Estimates, from a fitted model

For each compound: ML-estimated optical dielectric constant; ML-estimated band gap [electron-volts]; ML-estimated highest optical phonon frequency [wavenumbers]; ML-estimated bulk modulus [GPa]
Cs4 Mg1 P2 is 5.2 1.23 400 15.4
Al1 K1 O8 W2 is 3.01 4.80 1000 42.0
H12 O13 P2 Zn2 is 2.44 6.18 3600 39.5
GeBi2Te3.96O0.04 is 35.5 0.21 170 35.2
ScCl<sub>2</sub> (scandium dichloride) is 4.66 1.79 330 24.7
Cs3P is 6.6 1.05 170 13.6
RbAlW<sub>2</sub>O<sub>8</sub> (rubidium aluminum tungstate) is 2.98 4.76 1000 38.8
Dy3 H1 In2 O8 is 3.89 4.13 1200 150
Zr<sub>0.84</sub>Sc<sub>0.16</sub>O<sub>1.9174</sub> is 4.70 5.17 770 184
ErMnPO is 8.4 0.88 510 88
Ir0.3Sn0.7O2 (P42/mnm) is 5.1 1.49 780 212
GaN<sub>0.87</sub>As<sub>0.13</sub> is 5.9 2.29 670 169
Cs1 O2 Tm1 is 3.63 4.82 480 87
V<sub>0.3</sub>Ti<sub>0.7</sub>O<sub>2</sub> is 6.1 1.48 830 190
O9 Ti1 V4 is 6.7 0.45 810 172
cubic Cd2 Si1 (Fm-3m, #225) is 17.3 0.53 200 63